ML-r²SCAN predicts that the C_La–La_C double antisite in triclinic LaAl$_{4}$C$_{3}$N in P$\bar{1}$ (charge: 0) has an energy required to interchange two atoms on nearby lattice sites of 8.11 eV.